Surrogate-model predictions

monoclinic hafnium dioxide (P21/c, monoclinic), oxygen-site iodine paired with hafnium-site lutetium; ML-estimated HSE06; association energy (> 0 is attractive) for neutral pair from neutral constituents: 5.29 eV
monoclinic zirconium oxide, zirconium-site silver paired with zirconium-site niobium; estimated HSE06; association energy (> 0 is attractive) for Ag_Zr′′′ + Nb_Zr^{•} -> (Ag_Zr–Nb_Zr)′′: 0.82 eV
4H-SiC (P63mc), F on C's site next to interstitial C; surrogate HSE06; association energy (> 0 is attractive) for Fermi level at the valence band maximum: -0.33 eV